Estimated by a model fitted to DFT

Crystal, Theory, Remark, W_sep [J/m²]
Pm-3m ZrRu(111) on Fd-3m Ge(100), ML-predicted r²SCAN+rVV10, this method failed a lab check: work of separation, 3.94
cubic Ir2P(111) grown on cubic Ir(111), ML-predicted r²SCAN+rVV10, -, 4.19
Sc(0001)–InTaO4(010) interface, ML-predicted r²SCAN+rVV10, this method failed a lab check: a work of adhesion's change between two substrates, 3.44
orthorhombic CrB4(100) grown on cubic Si(110), ML-predicted r²SCAN+rVV10, this method failed a lab check: work of separation, 3.67
cubic CoAl(110) grown on tetragonal V3S(110), ML-predicted r²SCAN+rVV10, -, 3.27
Al(001) on Sr-ended SrSnO3(010) (orthorhombic perovskite structure), ML-predicted r²SCAN+rVV10, this method failed a lab check: a work of adhesion's change between two substrates, 1.43
Tl(0001)–LiGaO2(010) interface, ML-predicted r²SCAN+rVV10, this method failed a lab check: a work of adhesion's change between two substrates, 0.57
I-42d CuGaS2(103) on Pnma CaH2(001), ML-predicted r²SCAN+rVV10, -, 0.69
cubic Fe(110) grown on monoclinic Al2O3(100), ML-predicted r²SCAN+rVV10, this method failed a lab check: work of separation, 0.82
tetragonal InGaSb2(112) [zincblende (110)] grown on tetragonal OsAl2(101), ML-predicted r²SCAN+rVV10, -, 1.92
cubic YB6(110) grown on rhombohedral RbSmO2(10-11), ML-predicted r²SCAN+rVV10, this method failed a lab check: work of separation, 1.5
cubic HoRh(110) grown on hexagonal WS2(0001), ML-predicted r²SCAN+rVV10, this method failed a lab check: work of separation, 1.21
tetragonal IrO2(100) grown on monoclinic Cu2GeS3(010), ML-predicted r²SCAN+rVV10, this method failed a lab check: work of separation, 1.69
tetragonal LaOF(101) grown on cubic HgF2(111), ML-predicted r²SCAN+rVV10, -, 1.76
tetragonal Zr9S2(001) grown on tetragonal Sr4As2O(001), ML-predicted r²SCAN+rVV10, this method failed a lab check: work of separation, 1.65
tetragonal Ca4As2O(101) grown on tetragonal Ba2ZnN2(101), ML-predicted r²SCAN+rVV10, -, 0.98